Machine-learning estimates, not calculations

Compound & Symmetry & Case & Functional & Remark & Result \\
\hline
low quartz (SiO$_2$) & - & Cr interstitial complexed with a Cr interstitial (Cr$_\text{i}$–Cr$_\text{i}$) & ML-predicted HSE06 & - & binding energy (positive if they attract) (Cr_i(-1) + Cr_i(0) → Cr_i–Cr_i(-1)) 1.23 eV \\
Si3N4 & P63/m & Cr migration by the interstitial mechanism, β-phase, charge 0 & ML-HSE06 & - & migration barrier 0.45 eV \\
A-type La$_2$O$_3$ & - & Li interstitial complexed with a Sr-on-La substitution (Li$_\text{i}$–Sr$_\text{La}$) & ML-predicted HSE06 & shallow levels aren't counted & transition level above valence band (0/-2) 5.17 eV \\
zinc-blende ZnSe & - & diffusion of Zn-site Ti via Zn vacancies, neutral charge state & ML-estimated HSE06 & - & migration barrier 1.53 eV \\
alpha-Al$_2$O$_3$ & - & Sc-on-Al substitution complexed with a Cu-on-Al substitution (ScAl–CuAl) & surrogate HSE06 & - & binding energy (positive if they attract) (Cu_Al(-1) + Sc_Al(0) → Cu_Al–Sc_Al(-1)) 0.23 eV \\
InGaZnO$_4$ & P2/m, #10 & Sc-on-Zn substitution complexed with an O antisite on the Ga site (ScZn–OGa), ordered mixed crystal & ML-HSE06 & shallow levels aren't counted & transition level above valence band (+1/0) 2.09 eV \\
monoclinic HfO$_2$ & P2$_1$/c, #14 & interstitial Hf complexed with a W-on-Hf substitution (Hf$_\text{i}$–W$_\text{Hf}$) & ML-estimated HSE06 & - & binding energy (positive if they attract) (W_Hf(+2) + Hf_i(+4) → W_Hf–Hf_i(+6)) -1.47 eV \\
bixbyite Y$_2$O$_3$ & - & diffusion of O-site Cl via O vacancies, 1- charge state & estimated r2SCAN & - & migration barrier 2.9 eV \\
diamond (C) & - & Mn interstitial complexed with a H interstitial (Mn$_\text{i}$–H$_\text{i}$) & estimated HSE06 & - & binding energy (positive if they attract) (H_i(0) + Mn_i(+1) → H_i–Mn_i(+1)) 2.88 eV \\
4H-SiC & P6$_3$mc, #186 & F interstitial complexed with a vacant C site (F$_\text{i}$–Va$_\text{C}$) & estimated HSE06 & - & binding energy (positive if they attract) (between neutral defects) 4.31 eV \\
monoclinic Ga$_2$O$_3$ & - & Li-on-Ga substitution complexed with an In-on-Ga substitution (LiGa–InGa) & ML-HSE06 & shallow levels aren't counted & transition level above valence band (-1/-2) 1.63 eV \\
2H-WSe$_2$ & - & Na interstitial complexed with a H interstitial (Na$_\text{i}$–H$_\text{i}$) & surrogate HSE06 & - & binding energy (positive if they attract) (Fermi level at the conduction band's bottom) 0.23 eV \\
rock-salt TaC & - & diffusion of Ta-site Te via Ta vacancies & estimated r2SCAN & - & migration barrier 4.91 eV \\
ZrSiO4 & I41/amd & Sc on Si's site next to Se on O's site & estimated HSE06 & - & binding energy (positive if they attract) (Sc_Si(-1) + Se_O(+2) → Sc_Si–Se_O(+1)) 1.6 eV \\
c-Si & - & Se on a lattice site complexed with Ag on a lattice site (SeSi–AgSi) & ML-HSE06 & shallow levels aren't counted & transition level above valence band (0/-1) 0.96 eV \\
rhombohedral LaAlO$_3$ & R$\bar{3}$c, #167 & Zn-on-La substitution complexed with a N-on-O substitution (ZnLa–NO) & ML-predicted HSE06 & - & binding energy (positive if they attract) (Fermi level at the conduction band's bottom) -0.18 eV \\
zinc-blende SiGe & - & Cu interstitial complexed with a Pt-on-Ge substitution (Cu$_\text{i}$–Pt$_\text{Ge}$), ordered mixed crystal & surrogate HSE06 & shallow levels aren't counted & transition level above valence band (0/-1) 0.68 eV \\
sphalerite-type CdTe & - & N-on-Te substitution complexed with a Be-on-Cd substitution (NTe–BeCd) & ML-HSE06 & - & binding energy (positive if they attract) (between neutral defects) -0.21 eV \\
fluorite-type CaF$_2$ & - & diffusion of Ca-site K via Ca vacancies, 3- charge state & ML-HSE06 & - & migration barrier 2.27 eV \\
diamond-cubic Ge & - & Li interstitial complexed with Bi on a lattice site (Li$_\text{i}$–Bi$_\text{Ge}$) & ML-HSE06 & - & binding energy (positive if they attract) (Bi_Ge(+1) + Li_i(+1) + 2 e⁻ → Bi_Ge–Li_i(0)) 0.06 eV \\
rutile TiO$_2$ & P4$_2$/mnm, #136 & Sc-on-Ti substitution complexed with an In-on-Ti substitution (ScTi–InTi) & ML-predicted HSE06 & - & binding energy (positive if they attract) (In_Ti(0) + Sc_Ti(0) → In_Ti–Sc_Ti(0)) 0.42 eV \\
wurtzite AlN & - & Zr-on-Al substitution complexed with a Sc-on-Al substitution (ZrAl–ScAl) & ML-HSE06 & - & binding energy (positive if they attract) (Fermi level at the valence band's top) 0.01 eV \\
Nb & Im-3m & Sn migration by the vacancy mechanism, bcc, on Nb's site, paired with a vacancy of Nb & estimated r2SCAN & - & migration barrier 1.08 eV \\
rock-salt TiC & - & diffusion of Ti-site Mg via Ti vacancies & ML-estimated r2SCAN & - & migration barrier 4.96 eV \\